Estimated by a model fitted to DFT

ML-estimated r2SCAN+rVV10 predicts that tetragonal YSi2(103) on top of PbTe(111) (remark: this method failed a lab check: work of separation) has a work of separation of 0.51 J/m².

ML-estimated r2SCAN+rVV10 gives NiSb2(010) on top of Ni3S2(10-11) a work of separation of 1.22 J/m².

ML-estimated r2SCAN+rVV10 gives RuO2(100) on top of Cu3Al(100) a work of separation of 2.6 J/m².

ML-estimated r2SCAN+rVV10 predicts that NbO(100) on top of TiSb2(110) has a work of separation of 2.4 J/m².

ML-estimated r2SCAN+rVV10 gives Ni(111) on top of rock salt-structured CaO(001) (remark: this method failed a lab check: a work of adhesion's change between two substrates) a work of separation of 1.07 J/m².

ML-estimated r2SCAN+rVV10 gives I-42d CuGaSe2(110) on F-43m VFeSb(110) a work of separation of 2.09 J/m².

ML-estimated r2SCAN+rVV10 gives MgSe2(110) on top of tetragonal ZrO2(100) a work of separation of 0.96 J/m².

ML-estimated r2SCAN+rVV10 predicts that Pm-3m TiIr3(100) on I41/a CaWO4(001) (remark: this method failed a lab check: work of separation) has a work of separation of 1.94 J/m².